- Mg4Cu5Si3IrRu (I4/mmm, tetragonal), V_Cu[0], under copper-rich conditions: ML-r2SCAN meta-GGA energy of formation 0.44 eV
- dibarium nitride (R-3m, rhombohedral), V_N[0], under nitrogen-rich conditions: ML-r2SCAN meta-GGA energy of formation 2.07 eV
- BaAlGe (P-6m2, hexagonal), V_Al[0], under aluminum-rich conditions: ML-r2SCAN meta-GGA energy of formation 0.60 eV
- BiCa2O2(PO4) (Cmcm, orthorhombic), V_Bi[0], under bismuth-rich conditions: ML-r2SCAN meta-GGA energy of formation 6.62 eV